Surrogate-model predictions for materials that may not exist.

When GaZn5Ni6 in P2/m is calculated with ML-DFT (r2SCAN), the plasma energy ħω_p is 5.9 eV.